LiO4SiTl (#166) | ML-r²SCANh | static dielectric constant: 10.0
As4Ga4MgS (#8) | ML-r²SCANh | static dielectric constant: 11.1
BC4Cl12KO12Sr (#1) | ML-r²SCAN and r²SCAN+rVV10 | static dielectric constant: 4.33
BBe2NaO4 (#121) | ML-r²SCAN | static dielectric constant: 7.2
GeO8W2 (#164) | ML-r²SCAN+rVV10 | static dielectric constant: 8.0
Au2MgS4Sn (#65) | ML-r²SCANh | static dielectric constant: 10.8
MgNa2S4Si (#82) | ML-r²SCAN+rVV10 | static dielectric constant: 7.2
AlGaO6Tb2 (#14) | ML-HSE06 | static dielectric constant: 17.3